Estimates from a network trained on simulations for real and hypothetical materials (not first-principles results)

We ran ML-hybrid DFT (HSE06) on ScTaO$_{4}$ (Cmc2$_{1}$, No. 36) and found that its mean atomic volume is 12.4 Å3/atom. When Y11Sc4Si6 (C2/m) is calculated with ML-DFT (r2SCAN), the mean atomic volume is 25.1 Å3/atom. When V$_{2}$AgAu$_{9}$ (P4/mmm, No. 123) is calculated with ML-DFT (r2SCAN), the mean atomic volume is 17.3 Å3/atom. We ran ML-DFT (r2SCAN) on TiPd$_{5}$In$_{4}$ (Cmmm, No. 65) and found that its mean atomic volume is 17.3 Å3/atom. When Sr$_{4}$CaZr$_{5}$O$_{15}$ (Cmmm, No. 65) is calculated with ML-DFT (r2SCAN), the mean atomic volume is 13.9 Å3/atom. We ran ML-DFT (r2SCAN) on Ca$_{8}$Mn$_{15}$BeP$_{16}$ (P1, No. 1) and found that its mean atomic volume is 18.7 Å3/atom. When Ba$_{12}$Hf$_{6}$Zr$_{5}$TiO$_{36}$ (Pmmm, No. 47) is calculated with ML-DFT (r2SCAN), the mean atomic volume is 14.5 Å3/atom. When Eu4OF6 (P63mc) is calculated with ML-r2SCAN+rVV10, the mean atomic volume is 16.1 Å3/atom. When Mg32Si15Be (Im-3m) is calculated with ML-r2SCANh, the mean atomic volume is 20.0 Å3/atom. We ran ML-rev-vdW-DF2 on WSiP3 (P-3m1) and found that its mean atomic volume is 18.4 Å3/atom. We ran ML-DFT (r2SCAN) on GdGa$_{6}$SiNi$_{2}$ (I4/mmm, No. 139) and found that its mean atomic volume is 16.3 Å3/atom. We ran ML-r2SCAN+rVV10 on AlGa$_{2}$S$_{6}$ (I$\bar{4}$2d, No. 122) and found that its mean atomic volume is 22.2 Å3/atom. When Na$_{3}$VO$_{4}$ (P$\bar{1}$, No. 2) is calculated with ML-DFT (r2SCAN), the mean atomic volume is 13.2 Å3/atom. When Ag$_{2}$MgF$_{6}$ (P2$_{1}$/c, No. 14) is calculated with ML-DFT (r2SCAN), the mean atomic volume is 13.5 Å3/atom. When Sr$_{2}$Mn$_{9}$Cd$_{3}$Bi$_{6}$ (P$\bar{3}$1m, No. 162) is calculated with ML-DFT (r2SCAN), the mean atomic volume is 25.5 Å3/atom. We ran ML-DFT (r2SCAN) on Ba$_{3}$Sr$_{9}$Mg$_{4}$Ag$_{4}$ (Cm, No. 8) and found that its mean atomic volume is 41.2 Å3/atom.